Estimated by a model fitted to DFT

According to ML-predicted r2SCAN+rVV10, a tetragonal YSi2(103)/TiTc(100) junction has an ideal work of separation (W_sep) of 4.35 J m-2.
At the ML-predicted r2SCAN+rVV10 level, a CaZnF4(112)/Ho2O2Se(0001) junction shows an ideal work of separation (W_sep) of 1.38 J m-2.
According to ML-predicted r2SCAN+rVV10, a Fe(100)/Ti5Si4(001) junction has an ideal work of separation (W_sep) of 4.21 J m-2.
According to ML-predicted r2SCAN+rVV10, a MnSb(10-11)/Ni3Sn4(20-1) junction has an ideal work of separation (W_sep) of 2.2 J m-2.
At the ML-predicted r2SCAN+rVV10 level, Pn-3m Ag2O(100) on R-3m MgAl2Se4(0001) shows an ideal work of separation (W_sep) of 0.55 J m-2.
According to ML-predicted r2SCAN+rVV10, a PtCoO2(0001)/MgI2(0001) junction (remark: this method failed a lab check: work of separation) has an ideal work of separation (W_sep) of 0.91 J m-2.
At the ML-predicted r2SCAN+rVV10 level, a HfIr3(100)/PtSn2(111) junction shows an ideal work of separation (W_sep) of 2.97 J m-2.
At the ML-predicted r2SCAN+rVV10 level, Ba(110) on MgO(110) (remark: this method failed a lab check: a work of adhesion's change between two substrates) shows a separation work of 1.43 J m-2.
According to ML-predicted r2SCAN+rVV10, a ThN(111)/CuSbS2(001) junction (remark: this method failed a lab check: work of separation) has an ideal work of separation (W_sep) of 3.58 J m-2.
At the ML-predicted r2SCAN+rVV10 level, a TiGe2(111)/YSi(010) junction shows an ideal work of separation (W_sep) of 2.13 J m-2.
At the ML-predicted r2SCAN+rVV10 level, an Al(110)/PrScO3(101) junction (remark: this method failed a lab check: work of separation) shows an ideal work of separation (W_sep) of 1.67 J m-2.
According to ML-predicted r2SCAN+rVV10, Fm-3m Al(100) on Cmcm BaZnOS(010) (remark: this method failed a lab check: work of separation) has an ideal work of separation (W_sep) of 0.51 J m-2.
According to ML-predicted r2SCAN+rVV10, I4/mcm Ta2Ni(101) on I4/mmm TiGa3(101) has an ideal work of separation (W_sep) of 4.37 J m-2.
According to ML-predicted r2SCAN+rVV10, a Ba4Ta2O9(10-12)/ZnCl2(110) junction has an ideal work of separation (W_sep) of 1 J m-2.
At the ML-predicted r2SCAN+rVV10 level, a Cu3Sn(001)/GeSb2Te4(0001) junction (remark: this method failed a lab check: work of separation) shows an ideal work of separation (W_sep) of 0.46 J m-2.
According to ML-predicted r2SCAN+rVV10, a RbLuSe2(0001)/KLaO2(0001) junction has an ideal work of separation (W_sep) of 0.96 J m-2.
According to ML-predicted r2SCAN+rVV10, Rh(001) on TiAl-ended Ti3AlN(001) (antiperovskite structure) (remark: this method has passed no lab check, and failed one on pairs that react) has a separation work of 5.13 J m-2.
At the ML-predicted r2SCAN+rVV10 level, a NaScO2(10-14)/CaF2(111) junction shows an ideal work of separation (W_sep) of 0.64 J m-2.
At the ML-predicted r2SCAN+rVV10 level, a LuS(100)/TiN(100) junction shows an ideal work of separation (W_sep) of 1.05 J m-2.
According to ML-predicted r2SCAN+rVV10, a RbI(100)/YCuO2(10-10) junction has an ideal work of separation (W_sep) of 0.44 J m-2.
At the ML-predicted r2SCAN+rVV10 level, a NaTmS2(10-14)/SrZnO2(001) junction shows an ideal work of separation (W_sep) of 1.05 J m-2.
At the ML-predicted r2SCAN+rVV10 level, P-62m TaN(11-20) on Cmcm LaRh(010) shows an ideal work of separation (W_sep) of 2.25 J m-2.
At the ML-predicted r2SCAN+rVV10 level, Ga(010) on HfSi(210) (FeB structure) (remark: this method has passed no lab check, and failed one on pairs that react) shows a separation work of 2.07 J m-2.
At the ML-predicted r2SCAN+rVV10 level, a MnPS3(001)/BaF2(111) junction shows an ideal work of separation (W_sep) of 0.28 J m-2.